Estimates from a network trained on simulations for possibly hypothetical materials (not first-principles results)

| formula | functional | remark | mean bond length ⟨d⟩ [Å] |
|---|---|---|---|
| amorphous W60Zr40 oxide | ML-r2SCAN+rVV10 | a learned potential made the glass | 1.966 |